{"compound": "PbHfO3/La0.5Bi0.5LuO3 on PrScO3(001)", "method": "an ML model of a dielectric-dependent hybrid + SOC", "remark": "this method failed a lab check", "barrier height for electrons going from PbHfO3 to La0.5Bi0.5LuO3 [eV]": 0.73}
{"compound": "Sr6YN5", "space_group": "P63/mcm", "method": "ML-r2SCAN", "modulus of rigidity [GPa]": 27.4}
{"compound": "Pd8BaO16", "space_group": "Pc", "method": "ML-r2SCAN", "modulus of rigidity [GPa]": 67}
{"compound": "Zr(0001) coating on Zr-terminated SrZrO3(101)", "method": "ML-r²SCAN+rVV10 with HSE06 band edges", "n-type Schottky barrier [eV]": 1.09}
{"compound": "BeO", "space_group": "Pnma", "system": "(0 0 1) slab, from the bulk band edges", "method": "ML-r2SCAN", "ionization energy [eV]": 7.54}
{"compound": "Mg2BrCl3", "space_group": "R-3m", "system": "bromine vacancy (VBr)", "method": "ML-r²SCAN+rVV10 with HSE06 band edges", "remark": "further charges may be stable", "charge-state transition level (1+/0) referenced to the VBM [eV]": 4.48}
{"compound": "MnAs2S4", "space_group": "C2/m", "system": "(1 3 1) slab", "method": "ML-RPBE", "ΔE_ads(CO) at the RPBE level [eV]": -0.10}
{"compound": "Bi3LaTe6", "space_group": "P21/m", "system": "nitrogen-on-tellurium substitution (NTe)", "method": "ML-r²SCAN+rVV10 with HSE06 band edges", "remark": "further charges may be stable", "acceptor ionization energy (0/1−) [eV]": 0.00}
{"compound": "Y2Ni3O8", "space_group": "C2/m", "system": "at 300 K", "method": "ML-r²SCAN+U", "lattice thermal conductivity κ_l in the absence of isotopic disorder [W/m·K]": 15.0}
{"compound": "amorphous Hf56La27Zr17 oxide", "method": "ML-r2SCAN", "remark": "a learned potential made the glass", "zero-frequency dielectric constant": 21.7}
{"compound": "Zn3Ni3MnO8", "space_group": "C2/m", "method": "ML-r²SCAN+U", "modulus of rigidity [GPa]": 79}
{"compound": "HfTiRu4Ge2", "space_group": "R-3m", "method": "ML-r2SCAN", "modulus of rigidity [GPa]": 121}
{"compound": "R-3m Th3N4(0001) on top of P63mc ZnO(10-10)", "method": "ML-r²SCAN+rVV10 with HSE06 band edges", "barrier height for holes going from Th3N4 to ZnO [eV]": 1.82}
{"compound": "Sn6Pt4Y3", "space_group": "P21/m", "system": "(0 1 2) slab", "method": "ML-r2SCAN", "surface energy per unit area [J/m²]": 0.96}
{"compound": "Fe12La3Si6B5", "space_group": "I422", "method": "ML-r2SCAN", "remark": "without LO-TO splitting", "top zone-centre optical mode [cm⁻¹]": 627}
{"compound": "Sn2PdLaGe", "space_group": "I4mm", "method": "ML-r2SCAN", "modulus of rigidity [GPa]": 30.1}